Task: estimate the ML-r2SCAN result for K₃SnSi₃O₉F in No. 9.
Answer: universal anisotropy index 0.40

Q: What does ML-r2SCAN+rVV10 give for BaCa₂HgTe₄ in No. 63?
A: The universal anisotropy index is 0.55.

Task: estimate the ML-r2SCAN+rVV10 result for Rb₂YP₂S₇ in No. 15.
Answer: universal anisotropy index 1.89

Q: What does ML-r2SCAN give for Fe₂NiAs in No. 119?
A: The universal anisotropy index is 1.22.

Q: What does ML-r2SCAN+rVV10 give for Sr₇ScBi₂O₂ in No. 139?
A: The universal anisotropy index is 0.182.

Q: What does ML-r2SCAN+rVV10 give for LaInS3 in P21/m?
A: The universal anisotropy index is 0.64.

Task: estimate the ML-r2SCAN+rVV10 result for AuInI4 in I-4.
Answer: universal anisotropy index 1.03

Task: estimate the ML-r2SCAN result for Hf₂ZrGa₂SiRu₆ in No. 157.
Answer: universal anisotropy index 0.092